ML estimates for possibly hypothetical materials.

With ML-r2SCAN meta-GGA, we obtain for monoclinic Sr2MnMoO6 in C2/m, #12 an electron effective mass of 1.72 mₑ.
Calculations on triclinic C12H10N2S2Sn in P-1, #2 with ML-r²SCAN+rVV10 yield an electron effective mass of 4.5 mₑ.